A fitted model's guesses for materials that may not exist:

With ML-r2SCAN+rVV10 with HSE06 band edges, we obtain for a germanium substitutional on bismuth in rhombohedral BiI₃ (bismuth(III) iodide) in R3̄, no. 148 (remark: further charges may be stable) a charge-state transition level (-1/0) referenced to the VBM of 1.1 eV.
With ML-r2SCAN with HSE06 band edges, we obtain for Cd on Ag's site in YAg(SeO4)2 in R-3 (remark: further charges may be stable) a charge-state transition level (-1/0) referenced to the VBM of 3.5 eV.
Calculations on Br on Se's site in MgSe2 in Pa-3 with ML-HSE06 (remark: further charges may be stable) yield a charge-state transition level (-1/0) referenced to the VBM of 1.4 eV.
Calculations on Cl on O's site in Ca2(Se2O5)(SeO3) in P-1 with ML-HSE06 (remark: further charges may be stable) yield a charge-state transition level (-1/0) referenced to the VBM of 3.0 eV.